Machine-learning estimates, not calculations

estimated HSE06 run on β-Ga2O3, nearest-neighbour configuration of the Si-on-O substitution and substitutional Al on the Ga site finished: binding energy (attraction positive) for Al_Ga(0) + Si_O(-1) → Al_Ga–Si_O(-1) = -0.3 eV
ML-estimated HSE06 run on α-quartz SiO2, As on Si's site next to interstitial Cu finished: binding energy (positive if they attract) (As_Si(0) + Cu_i(+1) → As_Si–Cu_i(+1)) = 0.97 eV